Machine-learning estimates for known or invented materials:

ML-DFT-r2SCAN gives Ag₃AuSc₄ in No. 123 a bulk modulus B of 95 GPa.
ML-DFT-r2SCAN predicts that AlAuTa in No. 129 has a bulk modulus B of 168 GPa.